# Predictions of a model fitted to DFT for known or invented materials (not first-principles results)

Crystal & Functional & Remark & Density [g/cm3] \\
\hline
non-crystalline Hf0.91Ge0.09O0.979N0.68 & ML-r²SCAN+rVV10 & a learned potential made the glass & 9.60 \\